At the ML-r2SCAN shifted to the HSE06 gap level, CdSc2S4 (Pnma) shows a direct absorption at 589 nm of 0 per μm.
According to ML-r2SCAN+U+rVV10 shifted to the HSE06 gap, K2TlUBr6 (P-1) has a direct absorption at 589 nm of 0 per μm.